melt-quenched amorphous Ti0.66Ta0.34O2.17 | ML-r2SCAN+rVV10 (remark: a learned potential made the glass) | Young's modulus of elasticity 108 GPa
melt-quenched amorphous Ge0.19Sb0.27Te0.22Se0.32 | ML-r2SCAN+rVV10 (remark: a learned potential made the glass) | Young's modulus of elasticity 22.0 GPa